Estimated by a model fitted to DFT

estimated r2SCAN+rVV10 gives Nb2GaC(0001) [P63/mmc] on top of GaSb(111)A [F-43m] (remark: this method failed a lab check: work of separation) a separation work of 2.86 J/m². estimated r2SCAN+rVV10 gives Fd-3m TiW(111) [bcc (111)] on P-3m1 CaZn2P2(0001) (remark: this method failed a lab check: work of separation) a separation work of 2.89 J/m². estimated r2SCAN+rVV10 gives Nb3Pt(100) [Pm-3n] on top of SrMoO4(101) [I41/a] (remark: this method failed a lab check: work of separation) a separation work of 1.27 J/m². estimated r2SCAN+rVV10 gives P63/mmc PtSb(10-10) on Pm-3m BaZrO3(100) (remark: this method failed a lab check: work of separation) a separation work of 0.72 J/m². estimated r2SCAN+rVV10 gives Rh2P(110) [Fm-3m] on top of Cu3TaSe4(110) [P-43m] (remark: this method failed a lab check: work of separation) a separation work of 1.22 J/m². estimated r2SCAN+rVV10 predicts that Fd-3m LiGa(111) on P42/nmc ZrO2(100) (remark: this method failed a lab check: work of separation) has a separation work of 1.53 J/m². estimated r2SCAN+rVV10 gives C(0001) [P63/mmc] on top of TiRu(111) [Pm-3m] a separation work of 1.45 J/m². estimated r2SCAN+rVV10 predicts that Co2FeAl(111) [Fm-3m] on top of YGe(010) [Cmcm] has a separation work of 3.16 J/m².